VNi3 on InGaP2(110) | ML-r2SCAN with HSE06 band edges (remark: this method failed a lab check) | Schottky barrier Φn 0.80 eV
6H-SiC (0001) contacted by Ni3Si | ML-r2SCAN with HSE06 band edges (remark: this method failed a lab check) | Schottky barrier Φn 1.32 eV
Ta5B6 on InGaAs2(110) | ML-r2SCAN with HSE06 band edges (remark: this method failed a lab check) | Schottky barrier Φn -0.17 eV
GaAs (001) contacted by Sc5Si3 | ML-r2SCAN with HSE06 band edges (remark: this method failed a lab check) | Schottky barrier Φn 0.40 eV
Si (001) contacted by TiAl2, with Hf segregation | ML-r2SCAN with HSE06 band edges (remark: this method failed a lab check) | Schottky barrier Φn 0.28 eV
HfNi2Ga on Si(001) | ML-r2SCAN with HSE06 band edges (remark: this method failed a lab check) | Schottky barrier Φn 0.40 eV
ZnSe (001) contacted by ErAs | ML-r2SCAN with HSE06 band edges (remark: this method failed a lab check; 4f levels left out) | Schottky barrier Φn 0.88 eV
O-terminated diamond (111) contacted by Ti3Cu4 | ML-r2SCAN with HSE06 band edges (remark: this method failed a lab check) | Schottky barrier Φn 3.19 eV
H-terminated diamond (110) contacted by Hf5Ge3 | ML-r2SCAN with HSE06 band edges (remark: this method failed a lab check) | Schottky barrier Φn 4.91 eV
YIn on InAlAs2(001) | ML-r2SCAN with HSE06 band edges (remark: this method failed a lab check) | Schottky barrier Φn 0.16 eV
α-Ga2O3 (11-20) contacted by TaGe2 | ML-r2SCAN with HSE06 band edges (remark: this method failed a lab check) | Schottky barrier Φn 0.78 eV
ScAg on β-Ga2O3(001) | ML-r2SCAN with HSE06 band edges (remark: this method failed a lab check) | Schottky barrier Φn -0.09 eV
AlGaN2 (0001) contacted by RuZn3 | ML-r2SCAN with HSE06 band edges (remark: this method failed a lab check) | Schottky barrier Φn 1.87 eV
ZnO (0001) contacted by Nb3Sn | ML-r2SCAN with HSE06 band edges (remark: this method failed a lab check) | Schottky barrier Φn -0.58 eV
AlAs (001) contacted by CaAl2 | ML-r2SCAN with HSE06 band edges (remark: this method failed a lab check) | Schottky barrier Φn 0.51 eV
GaAs (110) contacted by Sc2Sb | ML-r2SCAN with HSE06 band edges (remark: this method failed a lab check) | Schottky barrier Φn 0.44 eV
BP (110) contacted by Zr2Rh | ML-r2SCAN with HSE06 band edges (remark: this method failed a lab check) | Schottky barrier Φn 1.22 eV
4H-SiC (000-1) contacted by Ti2Ga3 | ML-r2SCAN with HSE06 band edges (remark: this method failed a lab check) | Schottky barrier Φn 1.18 eV
AlN (000-1) contacted by Zr2Si | ML-r2SCAN with HSE06 band edges (remark: this method failed a lab check) | Schottky barrier Φn 1.96 eV
AlGaN2 (0001) contacted by TaIr | ML-r2SCAN with HSE06 band edges (remark: this method failed a lab check) | Schottky barrier Φn 1.75 eV
YB12 on 3C-SiC(001) | ML-r2SCAN with HSE06 band edges (remark: this method failed a lab check) | Schottky barrier Φn 0.48 eV
W5Si3 on Si(001), with segregated O | ML-r2SCAN with HSE06 band edges (remark: this method failed a lab check) | Schottky barrier Φn 0.60 eV
Pd5In3 on GaN(0001) | ML-r2SCAN with HSE06 band edges (remark: this method failed a lab check) | Schottky barrier Φn 1.06 eV
N-terminated diamond (001) contacted by MoRh3 | ML-r2SCAN with HSE06 band edges (remark: this method failed a lab check) | Schottky barrier Φn 3.25 eV
ZnSe (001) contacted by Ni2In3 | ML-r2SCAN with HSE06 band edges (remark: this method failed a lab check) | Schottky barrier Φn 1.03 eV
InGaP2 (001) contacted by ZrRu | ML-r2SCAN with HSE06 band edges (remark: this method failed a lab check) | Schottky barrier Φn 0.67 eV
GaSb (001) contacted by Ta3Sn | ML-r2SCAN with HSE06 band edges (remark: this method failed a lab check) | Schottky barrier Φn 0.47 eV
GaN (0001) contacted by NbPt2 | ML-r2SCAN with HSE06 band edges (remark: this method failed a lab check) | Schottky barrier Φn 1.03 eV
GaP (110) contacted by HfPd3 | ML-r2SCAN with HSE06 band edges (remark: this method failed a lab check) | Schottky barrier Φn 1.22 eV
V3Ir on AlN(000-1) | ML-r2SCAN with HSE06 band edges (remark: this method failed a lab check) | Schottky barrier Φn 2.38 eV
AlGaAs2 (110) contacted by RhGa | ML-r2SCAN with HSE06 band edges (remark: this method failed a lab check) | Schottky barrier Φn 0.92 eV
CaAg on AlGaN2(0001) | ML-r2SCAN with HSE06 band edges (remark: this method failed a lab check) | Schottky barrier Φn 1.45 eV